Machine-learning estimates, not calculations

Ibam V6Si5(011) on P63/mmc Ti2InN(10-10) by ML-r2SCAN+rVV10 => work of interfacial separation 2 J m-2